Machine-learning estimates, not calculations

compound; symmetry; case; theory; binding energy of the complex for Sn(Zr)[0] + Va(Zr)[1−] → (Sn(Zr)-Va(Zr))[1−] (energy released on pairing) [eV]
monoclinic zirconium oxide; P2_1/c, monoclinic; Sn–vacancy defect pair (Sn(Zr)–Va(Zr)); ML-predicted HSE06; 0.26